These calculated values have been blurred a little, so none is exact

silicon, B at a Si site next to a Na_i interstitial by approximate HSE06 → binding energy associated with B_Si(-1) + Na_i(+1) → B_Si–Na_i(0) 0.48 eV